{"compound": "MnHf(RuO3)2", "space_group": "P-1", "method": "ML-r²SCAN+U and HSE06", "ε∞": 6.79}
{"compound": "I4/mcm W5Si3(110) on R-3c LaAlO3(10-14), fit 2", "method": "ML-r²SCAN+rVV10 with HSE06 band edges", "remark": "this method failed a lab check", "electron barrier height [eV]": 1.19}
{"compound": "amorphous Zn54Cu36Y10 oxynitride with 34% N", "method": "ML-r²SCAN", "remark": "a learned potential made the glass", "zero-frequency dielectric constant": 15.4}
{"compound": "cobalt silicide Co4Si3", "space_group": "No. 62", "system": "Co and Si on each other's sites, charge: 0", "method": "ML-r²SCAN", "E_f (close antisite pair) [eV]": 1.93}